Estimates, from a fitted model

# ML-estimated heat of formation [eV/atom]
CsYF4 is -3.98
CoCl2O6 is -0.32
LiP2Cl11 is -0.94
K6Rb4S5 is -1.31
Pt3Ir is 0.06
CsO3 is -0.68
Ca5Te3 is -1.36
OsCu4 is 0.16
ordered Cd0.75Hg0.25 is -0.03
barium ozonide is -0.81
Li3Ce2Mn is -0.01
GeAu is -0.01
lutetium monochloride is -1.78
Y9ScSi12B12 is -0.69
KWO3 is -2.25
SrZnBr16N2F14 is -0.96